At room temperature, Ge0.7565Si0.1335B2 has an ML-estimated bulk modulus of 133 GPa.
At room temperature, CaNbW2 has an ML-estimated bulk modulus of 106 GPa.